Estimates, from a fitted model

Summary
indium(III) chloride
ML-estimated formation energy: -1.44 eV atom⁻¹
Summary
Lu0.995Ce0.005VO4
ML-estimated band gap: 3.70 eV
Summary
Se4Tl2Zn3
ML-estimated band gap: 2.30 eV
Summary
LiNi2Cl5
ML-estimated formation energy: -1.27 eV atom⁻¹
Summary
Sr2V2S0.01Se2.99O15
ML-estimated band gap: 2.77 eV
Summary
FeO7Pr3
ML-estimated volume modulus: 122 GPa
Summary
Li3PS3
ML-estimated direct gap: 4.23 eV
Summary
RbSH (space group Fm-3m)
ML-estimated volume modulus: 17.9 GPa
Summary
F5RbTi
ML-estimated formation energy: -3.55 eV atom⁻¹
Summary
Mg0.88Zn0.12O
ML-estimated band gap: 6.60 eV
Summary
Ag4K2Se9Tb4
ML-estimated band gap: 1.98 eV
Summary
K0.6Rb0.4H3F4
ML-estimated band gap: 10.22 eV
Summary
In4La5
ML-estimated volume per atom: 31.4 Å³
Summary
P4/n O5ReYb2
ML-estimated highest phonon frequency: 22 THz
Summary
Ba4Br2Ge3Se9
ML-estimated band gap: 1.59 eV
Summary
Zn0.98Cu1.93Si0.8755Ge0.1545Se4
ML-estimated band gap: 1.58 eV